- Fe2MnAl intermetallic (Fm-3m), (110) face: ML-RPBE S adsorption energy (RPBE) -2.23 eV
- LuCu2Sb (lutetium copper antimonide) (P63/mmc), (0001) face: ML-DFT (r2SCAN) ΔE_ads(NH3) at the r²SCAN level -1.33 eV
- Hf2TaW3 intermetallic (P63/mmc), (10-10) face: ML-DFT (r2SCAN) r2SCAN-calculated nitrogen adsorption energy ΔE_N -3.51 eV
- Y7TlO12 (yttrium thallium oxide) (R-3), (21-31) face: ML-DFT (r2SCAN) r2SCAN-calculated hydrogen adsorption energy ΔE_H -1.35 eV
- ScVO4 (scandium vanadium oxide) (C2/m), (001) face: ML-DFT (r2SCAN) r2SCAN-calculated sulfur adsorption energy ΔE_S 1.17 eV
- Zr3CSn (Cmcm), (010) face: ML-DFT (r2SCAN) r2SCAN-calculated oxygen adsorption energy ΔE_O -2.89 eV
- Li3AcIrO4 (lithium actinium iridium oxide) (Immm), (010) face: ML-RPBE OH adsorption energy (RPBE) -0.22 eV
- Nb3Te2 (niobium telluride) (I4/mmm), (114) face: an ML model of the study of adsorption in HSE06+D4 (starting from r²SCAN's structures) ΔE_ads of O (HSE06-D4) -1.38 eV
- Pd8Ru2Pt3Au8 intermetallic (Fmmm), (010) face: an ML model of the study of adsorption in HSE06+D4 (starting from r²SCAN's structures) ΔE_ads of H (HSE06-D4) -0.46 eV
- TiVAgC (titanium vanadium silver carbide) (R-3m), (0001) face: ML-BEEF-vdW, on RPBE's structures adsorption energy ΔE_H calculated with the BEEF-vdW functional 0.35 eV
- CoIn3 (Pm-3m), (110) surface: ML-RPBE O adsorption energy (RPBE) 0.33 eV
- CsVO(SO4)2 (P21/c), (12-1) face: ML-DFT (r2SCAN) ΔE_ads(CO) at the r²SCAN level -0.36 eV